Values estimated by a neural network for real and hypothetical materials (not first-principles results).

Within ML-r²SCAN+SOC, C6H12P6O2N8Cl6 in P-1 is found to have a r2SCAN-calculated gap including spin-orbit effects of 4.85 eV.
RbSr2Au3P2 in P2_1/c was studied in ML-r²SCAN+SOC, where its r2SCAN-calculated gap including spin-orbit effects equals 0.41 eV.
Al6Sn3SbSe14 in Cccm was studied in ML-r²SCAN+SOC, where its r2SCAN-calculated gap including spin-orbit effects equals 0.57 eV.
Li3CaCuGe2S5 in R3m was studied in ML-r²SCAN+SOC, where its r2SCAN-calculated gap including spin-orbit effects equals 1.41 eV.
Zn2MgSb2 in Cmc2_1 was studied in ML-r²SCAN+SOC, where its r2SCAN-calculated gap including spin-orbit effects equals 0.15 eV.
K6SbSe5Cl in F-43m was studied in ML-r²SCAN+SOC, where its r2SCAN-calculated gap including spin-orbit effects equals 1.33 eV.
Within ML-r²SCAN+SOC, TlTi2F7 in Cmmm is found to have a r2SCAN-calculated gap including spin-orbit effects of 1.16 eV.
Within ML-r²SCAN+SOC, RbNa4In4Ag7Cl24 in P-1 is found to have a r2SCAN-calculated gap including spin-orbit effects of 2.18 eV.